Machine-learning estimates for possibly hypothetical materials:

formula	space group	case	functional	remark	result
single-layer SnSe2/Sb (0001) interface	-	-	ML-r2SCAN+rVV10 with HSE06 band edges	this method failed a lab check	φBn 0.13 eV
AgGaTe2	I-42d	(110) surface	ML-DFT-r2SCAN	-	E_surf 0.29 J/m²